Surrogate-model predictions

Crystal	Space group	Case	Theory	Remark	Result
HfZrO4	Pc	Al substituting for Zr paired with a V_O vacancy, an ordered alloy	ML-predicted HSE06	-	association energy for Al_Zr(-1) + v_O(+2) → Al_Zr–v_O(+1) 1.18 eV
cubic Y2O3	-	complex of Ti substituting for Y and a Mn interstitial	surrogate HSE06	shallow levels aren't counted	(0/-1) level measured from the valence band maximum 4.91 eV
CdTe	F-43m	interstitially diffusing Zr, q = +3, zinc-blende	ML-r2SCAN	-	activation energy for migration 1.33 eV
tetragonal SrTiO3	-	1NN complex of the Ag-on-Ti substitution with K occupying one Ti site	ML-estimated HSE06	shallow levels aren't counted	transition level above valence band (0/-2) 0.94 eV
α-Al2O3	-	nearest-neighbour pair of the Cr_i defect and the Ge-on-Al substitution	ML-HSE06	-	binding energy (positive if they attract) (Ge_Al(-2) + Cr_i(-1) → Ge_Al–Cr_i(-3)) 1.34 eV
diamond	-	Sn_C-Zn_C complex	ML-predicted HSE06	shallow levels aren't counted	transition level above valence band (+1/0) 0.54 eV
4H-SiC	P63mc	P on Si's site next to S on Si's site	estimated HSE06	-	binding energy for P_Si(+1) + S_Si(0) + e⁻ → P_Si–S_Si(0) 0.56 eV
silicon	-	silicon vacancy beside silver replacing a silicon atom	ML-estimated HSE06	shallow levels aren't counted	transition level above valence band (0/-1) 0.41 eV